Estimates, from a fitted model

For each compound: ML-estimated energy gap [electron-volts]; ML-estimated bulk modulus K [gigapascals]; ML-estimated average volume per atom [Å³ per atom]; ML-estimated Young modulus [GPa]; ML-estimated Debye temperature [K]
MgHBr = 5.39 20.5 18.6 37.3 270
Tl2Ge0.05Sn0.95As2Se6 = 1.13 24.0 28 29.2 150
Co0.8Fe0.2Br2O6 = 2.82 25.4 14.9 37.3 240
Pt0.25Ca0.75B2C2 (I4/mcm, #140) = 1.40 120 10.5 221 660
BaZrSeO6 = 4.22 82 15.3 103 370
EuAg2GeSe4 = 1.76 40.2 25 39.5 170
Ba5O4Te = 3.17 51 26 60 200
CsZr0.4W1.6O6 = 3.52 67 15.8 91 280